Estimated by a model fitted to DFT

α-quartz SiO2, Te on O's site next to interstitial Cu by surrogate HSE06 (remark: shallow levels aren't counted) => position of the +2/+1 level above the VBM 1.25 eV
baddeleyite-type HfO2, first-neighbour pair formed by one Fe atom in an interstitial position and the Si_Hf substitutional defect by ML-estimated HSE06 (remark: shallow levels aren't counted) => location of ε(-1/-2) above the valence band edge 5.03 eV
4H-SiC (space group P63mc), 1NN complex of the Sr_C substitutional defect with a single Si vacancy by ML-estimated HSE06 (remark: shallow levels aren't counted) => ε(+3/+1) referenced to the valence band edge 0.62 eV
θ-Al2O3 (space group C2/m), Si at a site normally held by Al and the La_Al substitutional defect on neighbouring sites by ML-HSE06 => association energy for La_Al(0) + Si_Al(-1) → La_Al–Si_Al(-1) 0.6 eV
zinc-blende InP, nearest-neighbour pair of a single C atom replacing In and the Fe_i defect by ML-HSE06 (remark: shallow levels aren't counted) => ε(+2/+1) referenced to the valence band edge 0.39 eV
monoclinic ZrO2, mobile interstitial B in charge state +1 by estimated HSE06 => migration barrier 1.32 eV
diamond cubic Si (space group Fd-3m), Te on Si's site next to interstitial K by ML-HSE06 => binding energy of the +1 complex 0.41 eV
HfZrO4 (space group Pc), W substituting for Zr paired with an Y atom occupying a Hf site, an ordered alloy by ML-HSE06 (remark: shallow levels aren't counted) => ε(-4/-5) referenced to the valence band edge 5.48 eV
β-Ga2O3, Mo_Ga-Na_Ga pair by estimated HSE06 => binding energy (attraction positive) for Mo_Ga(+3) + Na_Ga(-1) → Mo_Ga–Na_Ga(+2) 1.6 eV
Cu2O (space group Pn-3m), 1NN complex of Ni occupying one Cu site with Si occupying one Cu site by surrogate HSE06 (remark: shallow levels aren't counted) => +1/0 thermodynamic level (from VBM) 1.1 eV
zinc-blende BN, nearest-neighbour pair of Ag on the B sublattice and one N atom in place of a host B atom by ML-predicted HSE06 => fixed-charge binding energy (q = -2) 0.91 eV
rhombohedral LaAlO3 (space group R-3c), nearest-neighbor pair of Si in place of one La atom and Cu replacing an Al atom by surrogate HSE06 => energy lowering upon pairing, Cu_Al(+1) + Si_La(+1) → Cu_Al–Si_La(+2) 0.79 eV